# Approximate values from a learned model for possibly hypothetical materials

When Sn_Ga in BaGaF5 in No. 19 (in the growth that favours it most) is calculated with ML-r2SCAN with HSE06 band edges (remark: further charges may be stable), the formation energy with the Fermi level at midgap is -0.24 eV.
We ran ML-r2SCAN with HSE06 band edges on F_P in CaZnPF in No. 129 (in the growth that favours it most) (remark: further charges may be stable) and found that its formation energy with the Fermi level at midgap is 1.91 eV.
We ran ML-r2SCAN with HSE06 band edges on Al_i in La4Al2O9 in No. 14 (in the growth that favours it most) (remark: further charges may be stable) and found that its formation energy with the Fermi level at midgap is -1.22 eV.
We ran ML-r2SCAN with HSE06 band edges on Sb_O in Rh5Ir3O12 in No. 146 (in the growth that favours it most) (remark: further charges may be stable) and found that its formation energy with the Fermi level at midgap is 4.69 eV.
When La on Ag's site in CsAgPSe3 in P21/c is calculated with an ML model of the study of a defect (r2SCAN+rVV10, against HSE06's band edges) (remark: further charges may be stable), the defect formation energy at mid-gap under the most favorable growth conditions is 2.60 eV.
When O_As in BeSiAsP in No. 24 (in the growth that favours it most) is calculated with ML-r2SCAN with HSE06 band edges (remark: further charges may be stable), the formation energy with the Fermi level at midgap is 3.13 eV.
When Ag_Ge in Ag2Ge2Te3S in No. 5 (in the growth that favours it most) is calculated with ML-r2SCAN+rVV10 with HSE06 band edges (remark: further charges may be stable), the formation energy with the Fermi level at midgap is 1.02 eV.
We ran an ML model of the study of a defect (r2SCAN, against HSE06's band edges) on Fe_Zn in MgZnSn2As4 in No. 82 (remark: further charges may be stable) and found that its defect formation energy at mid-gap under the most favorable growth conditions is 0.69 eV.
We ran ML-r2SCAN with HSE06 band edges on W_i in Ac2WS6 in No. 19 (in the growth that favours it most) (remark: further charges may be stable) and found that its formation energy with the Fermi level at midgap is 1.10 eV.
When C on N's site in CaSiN2 in Pbca (in the growth that favours it most) is calculated with ML-r2SCAN with HSE06 band edges (remark: further charges may be stable), the formation energy with the Fermi level at midgap is 1.30 eV.
We ran ML-r2SCAN with HSE06 band edges on Al_O in FrTl3SeO2F6 in No. 11 (in the growth that favours it most) (remark: further charges may be stable) and found that its formation energy with the Fermi level at midgap is 4.62 eV.
When interstitial Ba in Ba2ZnO3 in Pnma (in the growth that favours it most) is calculated with ML-r2SCAN with HSE06 band edges (remark: further charges may be stable), the formation energy with the Fermi level at midgap is 4.71 eV.
We ran ML-r2SCAN with HSE06 band edges on O_P in ZnP2 in No. 96 (in the growth that favours it most) (remark: further charges may be stable) and found that its formation energy with the Fermi level at midgap is 2.44 eV.
When F_i in La2Si2O7 in No. 227 is calculated with an ML model of the study of a defect (r2SCAN, against HSE06's band edges, with one trapped carrier's self-interaction removed) (remark: further charges may be stable), the defect formation energy at mid-gap under the most favorable growth conditions is 1.27 eV.
We ran ML-r2SCAN+rVV10 with HSE06 band edges on In vacancy in Fe2In2Te3S in C2 (in the growth that favours it most) (remark: further charges may be stable) and found that its formation energy with the Fermi level at midgap is 0.93 eV.
We ran an ML model of the study of a defect (r2SCAN, against HSE06's band edges) on H_i in BeInGaO4 in No. 62 (remark: further charges may be stable) and found that its defect formation energy at mid-gap under the most favorable growth conditions is 0.37 eV.
When Cr on Ge's site in MgCdGe2P4 in I-4 is calculated with an ML model of the study of a defect (r2SCAN, against HSE06's band edges) (remark: further charges may be stable), the defect formation energy at mid-gap under the most favorable growth conditions is 1.48 eV.
We ran ML-r2SCAN with HSE06 band edges on O_i in Sc2GeO5 in No. 63 (in the growth that favours it most) (remark: further charges may be stable) and found that its formation energy with the Fermi level at midgap is 1.96 eV.
We ran ML-r2SCAN+rVV10 with HSE06 band edges on Ca vacancy in CaZnSn2As4 in I-4 (in the growth that favours it most) (remark: further charges may be stable) and found that its formation energy with the Fermi level at midgap is 1.16 eV.
When N_Se in MgGa2Se2S2 in No. 166 (in the growth that favours it most) is calculated with ML-r2SCAN+rVV10 with HSE06 band edges (remark: further charges may be stable), the formation energy with the Fermi level at midgap is 2.06 eV.
We ran ML-r2SCAN+rVV10 with HSE06 band edges on Li_Ca in Ca2MgAs2 in No. 36 (in the growth that favours it most) (remark: further charges may be stable) and found that its formation energy with the Fermi level at midgap is 0.56 eV.
We ran ML-r2SCAN with HSE06 band edges on P_Al in ordered In0.25Al0.75P in No. 215 (in the growth that favours it most) (remark: further charges may be stable) and found that its formation energy with the Fermi level at midgap is 1.73 eV.
We ran ML-r2SCAN+rVV10 with HSE06 band edges on Ba_Se in Ag3NbSe2S2 in No. 35 (in the growth that favours it most) (remark: further charges may be stable) and found that its formation energy with the Fermi level at midgap is 3.97 eV.
When interstitial B in Sr2GaGeN in P21/m (in the growth that favours it most) is calculated with ML-r2SCAN with HSE06 band edges (remark: further charges may be stable), the formation energy with the Fermi level at midgap is 3.42 eV.
When S on K's site in KCuGeS3 in Pccm (in the growth that favours it most) is calculated with ML-r2SCAN+rVV10 with HSE06 band edges (remark: further charges may be stable), the formation energy with the Fermi level at midgap is 1.49 eV.
When O_Se in CsSnSe3 in No. 2 (in the growth that favours it most) is calculated with ML-r2SCAN+rVV10 with HSE06 band edges (remark: further charges may be stable), the formation energy with the Fermi level at midgap is 0.79 eV.
When S_Sb in SbAs3S6 in No. 130 (in the growth that favours it most) is calculated with ML-r2SCAN+rVV10 with HSE06 band edges (remark: further charges may be stable), the formation energy with the Fermi level at midgap is 0.80 eV.
When interstitial H in Cs3SiSe3 in C2/c is calculated with an ML model of the study of a defect (r2SCAN+rVV10, against HSE06's band edges) (remark: further charges may be stable), the defect formation energy at mid-gap under the most favorable growth conditions is 1.58 eV.
We ran ML-r2SCAN with HSE06 band edges on Si_Sb in LaSbO4 in No. 14 (in the growth that favours it most) (remark: further charges may be stable) and found that its formation energy with the Fermi level at midgap is 1.81 eV.
We ran ML-r2SCAN with HSE06 band edges on Rb_i in Rb4LiPu3O12 in No. 87 (in the growth that favours it most) (remark: further charges may be stable) and found that its formation energy with the Fermi level at midgap is 2.24 eV.
When In_i in Ag2HgGeTe2Se2 in No. 5 is calculated with an ML model of the study of a defect (r2SCAN+rVV10, against HSE06's band edges) (remark: further charges may be stable), the defect formation energy at mid-gap under the most favorable growth conditions is 1.55 eV.
When Sr vacancy in Sr3Fe3SbSi2O14 in P321 (in the growth that favours it most) is calculated with ML-r2SCAN with HSE06 band edges (remark: further charges may be stable), the formation energy with the Fermi level at midgap is 2.40 eV.